Surrogate-model predictions

Compound; Symmetry; Case; Theory; Result
bulk 2H-WSe2; -; nearest-neighbour configuration of interstitial Cu and Cl at a site normally held by Se; surrogate HSE06; complex binding energy for total charge 0 0.44 eV
cubic Y2O3; Ia-3; 1NN complex of a single Sn atom replacing Y with the C-on-O substitution; ML-estimated HSE06; binding energy (positive if they attract) (between neutral defects) 3.1 eV
3C-SiC; F-43m; single Zn atom replacing Si next to B occupying one Si site; ML-estimated HSE06; charge-conserving binding energy for B_Si(-1) + Zn_Si(-1) → B_Si–Zn_Si(-2) -0.13 eV
zinc-blende GaAs; -; substitutional Sr on the Ga site and P at a site normally held by As side by side; surrogate HSE06; neutral binding energy 0.32 eV
SiGe, ordered as zinc blende (the real alloy is random); -; nearest-neighbour configuration of O on the Si sublattice and the Na-on-Si substitution; ML-estimated HSE06; neutral binding energy 1.96 eV
monoclinic HfO2; -; complex of I on the O site and a Ti atom occupying a Hf site; ML-predicted HSE06; pair binding energy (I_O(+3) + Ti_Hf(0) → I_O–Ti_Hf(+3)) 1.11 eV
monoclinic ZrO2; -; nearest-neighbor pair of substitutional rhenium on the zirconium sublattice and aluminum on the zirconium site; ML-estimated HSE06; binding energy (positive if they attract) (Al_Zr(-1) + Re_Zr(-1) → Al_Zr–Re_Zr(-2)) -0.02 eV
α-Al2O3; -; nearest-neighbor pair of substitutional F on the O sublattice and Ca at an Al site; estimated HSE06; pair binding energy for a Fermi level at the conduction band's bottom 0.55 eV
wurtzite AlN; -; H interstitial in the first coordination shell of Na substituting for Al; ML-predicted HSE06; binding energy of the neutral pair 4.8 eV
zinc-blende BAs; -; F_As-V_As complex; estimated HSE06; Fermi-level-dependent binding energy at the conduction band's bottom 0.68 eV
rhombohedral LaAlO3; -; substitutional Zn on the La site next to the Ba-on-La substitution; estimated HSE06; reaction energy gain for Ba_La(-1) + Zn_La(+1) → Ba_La–Zn_La(0) 0.71 eV
beta-Ga2O3; C2/m; substitutional La on the Ga sublattice next to Te replacing an O atom; estimated HSE06; binding energy in the neutral charge state 0.09 eV